Learned estimates of DFT results for possibly hypothetical materials (not simulated directly).

* stack of two OsNBr monolayers: ML-r2SCAN+rVV10 (remark: this method failed a lab check) work of adhesion 0.300 J/m²
* stack of two Au2Se3O10 monolayers: ML-r2SCAN+rVV10 (remark: this method failed a lab check) work of adhesion 0.396 J/m²
* stack of two MnPS4 monolayers: ML-r2SCAN+rVV10 (remark: this method failed a lab check) work of adhesion 0.256 J/m²
* stack of two CoTe monolayers: ML-r2SCAN+rVV10 (remark: this method failed a lab check) work of adhesion 0.368 J/m²
* stack of two Fe3S4 monolayers: ML-r2SCAN+rVV10 (remark: this method failed a lab check) work of adhesion 0.381 J/m²
* stack of two TiVS4 monolayers: ML-r2SCAN+rVV10 (remark: this method failed a lab check) work of adhesion 0.345 J/m²
* stack of two Al2Te3 monolayers: ML-r2SCAN+rVV10 (remark: this method failed a lab check) work of adhesion 0.221 J/m²
* bilayer Cd3Si4O10(OH)2: ML-r2SCAN+rVV10 (remark: this method failed a lab check) work of adhesion 0.309 J/m²
* stack of two Li2Pt(OH)6 monolayers: ML-r2SCAN+rVV10 (remark: this method failed a lab check) work of adhesion 0.720 J/m²
* bilayer CrAgP2S6: ML-r2SCAN+rVV10 (remark: this method failed a lab check) work of adhesion 0.252 J/m²
* bilayer Cu2TlSe3: ML-r2SCAN+rVV10 (remark: this method failed a lab check) work of adhesion 0.398 J/m²
* stack of two PbPS3 monolayers: ML-r2SCAN+rVV10 (remark: this method failed a lab check) work of adhesion 0.255 J/m²
* stack of two Cu3Se2O6Cl2 monolayers: ML-r2SCAN+rVV10 (remark: this method failed a lab check) work of adhesion 0.270 J/m²
* stack of two Bi2S2O monolayers: ML-r2SCAN+rVV10 (remark: this method failed a lab check) work of adhesion 0.351 J/m²
* stack of two Ag2IF(H2O) monolayers: ML-r2SCAN+rVV10 (remark: this method failed a lab check) work of adhesion 0.568 J/m²
* stack of two ScBr3 monolayers: ML-r2SCAN+rVV10 (remark: this method failed a lab check) work of adhesion 0.179 J/m²
* bilayer NbMnSe3: ML-r2SCAN+rVV10 (remark: this method failed a lab check) work of adhesion 0.345 J/m²
* bilayer ThSe3: ML-r2SCAN+rVV10 (remark: this method failed a lab check) work of adhesion 0.277 J/m²
* stack of two V2Mg(OH)6 monolayers: ML-r2SCAN+rVV10 (remark: this method failed a lab check) work of adhesion 0.680 J/m²
* stack of two Cu2WS4 monolayers: ML-r2SCAN+rVV10 (remark: this method failed a lab check) work of adhesion 0.274 J/m²
* stack of two BiSbTe3 monolayers: ML-r2SCAN+rVV10 (remark: this method failed a lab check) work of adhesion 0.308 J/m²
* stack of two Nb2SiTe4 monolayers: ML-r2SCAN+rVV10 (remark: this method failed a lab check) work of adhesion 0.327 J/m²
* stack of two PdAsS monolayers: ML-r2SCAN+rVV10 (remark: this method failed a lab check) work of adhesion 0.458 J/m²
* stack of two TaNi2TeSe monolayers: ML-r2SCAN+rVV10 (remark: this method failed a lab check) work of adhesion 0.366 J/m²